About these data: all values are estimated by a machine-learned model of the named method and are neither calculated nor measured. Some random noise has been added.

If ML-hybrid DFT (HSE06) is used for interstitial Ag next to interstitial F in α-quartz SiO2 (P3221), the resulting pairing energy for neutral pair from neutral constituents (isolated defects minus complex) is 5.28 eV.
With exchange and correlation described by ML-DFT (r2SCAN), the work of adhesion (energy per area to part the interface into relaxed surfaces, leaving the impurity where the energy is lower) for the interface between NiAl (110) and CrB-structured TaB (111) containing Cl at an areal density of 4.1 nm^-2 (remark: not checked against measurements) is 0.57 J/m^2.
ML-DFT (r2SCAN) predicts the energy of segregation (dopant at the optimal interface site minus dopant in the semiconductor) for the Zn_Si substitutional defect placed at the NiSi (MnP type)-on-SiGe (100) interface (remark: an idealized interface) to be -1.03 eV.
If you need the overall binding energy for a vacancy with three Se and one Ge on neighbouring lattice sites in Si (remark: all defects neutral), ML-hybrid DFT (HSE06) gives 8.51 eV.
What does ML-hybrid DFT (HSE06) give for the interstitial binding energy (relative to the existing neutral cluster and a distant neutral interstitial, positive if bound) of a vacancy whose nearest neighbours include three Mg in Ge with Mn at an interstitial site attached? 1.9 eV.
System: Cu3Au (111) on rutile-structured IrO2 (110) with C at 5.8 atoms per nm² between them (remark: this method has passed no lab check, and failed one on pairs that react); functional: ML-r2SCAN+rVV10; interfacial work of separation: 1.86 J/m^2.
Based on ML-hybrid DFT (HSE06), the neutral-interstitial binding energy for interstitial Ta trapped by a vacancy whose nearest neighbours include two Bi in diamond cubic silicon (Fd3̄m) is estimated at about 2.31 eV.
